Estimates for ideal, clean interfaces

{"formula": "Ru(0001) on a MgB-terminated MgB₂(101̄4) substrate", "xc": "estimated r2SCAN+rVV10", "remark": "this method has passed no lab check, and failed one on pairs that react", "work of separation [J/m²]": 3.57}